According to ML-DFT (r2SCAN), Ca4NiRh2In (R-3) has a reflectance at a wavelength of 450 nm of 50.4 %.
At the ML-DFT (r2SCAN) level, tetragonal As2Fe4Hf (P42/mnm) shows a reflectance at a wavelength of 450 nm of 47.7 %.
At the ML-DFT (r2SCAN) level, trigonal Al3La9O2 (P-3m1) shows a reflectance at a wavelength of 450 nm of 57.5 %.
At the ML-DFT (r2SCAN) level, cubic Au4Ba3Sn4 (I-43m) shows a reflectance at a wavelength of 450 nm of 47.3 %.
At the ML-DFT (r2SCAN) level, cubic BPd3Zr (Pm-3m) shows a reflectance at a wavelength of 450 nm of 49.4 %.
According to ML-DFT (r2SCAN), tetragonal HgIr2Zn2 (P4/mbm) has a reflectance at a wavelength of 450 nm of 47.8 %.
According to ML-DFT (r2SCAN), Sr3Rh2Ga9 (Immm) has a reflectance at a wavelength of 450 nm of 51.8 %.
According to ML-DFT (r2SCAN), Sc5Ge6 (Cmmm) has a reflectance at a wavelength of 450 nm of 48.1 %.
According to ML-DFT (r2SCAN), Pd2Cu2Ga (R-3m) has a reflectance at a wavelength of 450 nm of 50.5 %.
At the ML-DFT (r2SCAN) level, monoclinic Ca9Ge15Ni16Sn2 (Pm) shows a reflectance at a wavelength of 450 nm of 40.9 %.
At the ML-DFT (r2SCAN) level, tetragonal AgCu2Pt9 (P4/mmm) shows a reflectance at a wavelength of 450 nm of 67.0 %.
According to ML-DFT (r2SCAN), tetragonal AgCu3Ga3In9 (I4/mmm) has a reflectance at a wavelength of 450 nm of 83.0 %.
At the ML-DFT (r2SCAN) level, cubic In2Ir3Mg5 (I213) shows a reflectance at a wavelength of 450 nm of 47.9 %.
At the ML-DFT (r2SCAN) level, MgZrFeAu (F-43m) shows a reflectance at a wavelength of 450 nm of 49.6 %.
At the ML-DFT (r2SCAN) level, hexagonal DyOZn (P63/mmc) shows a reflectance at a wavelength of 450 nm of 41.5 %.
According to ML-DFT (r2SCAN), tetragonal HfPt18Sr4Ti (P4/mmm) has a reflectance at a wavelength of 450 nm of 58.0 %.